Calculated results with some random noise added

According to approximate HSE06, Al at a site normally held by Zr adjacent to Ca on the Zr sublattice in monoclinic ZrO2 (remark: the host may rearrange around Al_Zr–Ca_Zr(-1)) has a E(-1/-3) − E_VBM of 2.06 eV.
At the approximate HSE06 level, W on the Hf sublattice in the first coordination shell of the Al-on-Zr substitution in Hf0.5Zr0.5O2 in hafnia's polar orthorhombic form, with Hf and Zr in alternate (001) planes shows a +1/0 thermodynamic level (from VBM) of 3.6 eV.
At the approximate HSE06 level, the F_O-Zr_Hf complex in o-HfO2 [Pca21] (remark: some electrons of F_O–Zr_Hf(-3) may be the host's own) shows a ε(0/-3) above the valence band maximum of 5.43 eV.
According to approximate HSE06, a single H interstitial with substitutional F on the O site as its nearest neighbour in θ-Al2O3 has a E(+2/0) − E_VBM of 3.43 eV.
According to approximate HSE06, the nearest-neighbour configuration of a single Hf atom replacing La and N on the O sublattice in hexagonal La2O3 [P-3m1] (remark: Hf_La–N_O(+5) may not be converged) has a transition level above valence band (+5/+3) of 1.92 eV.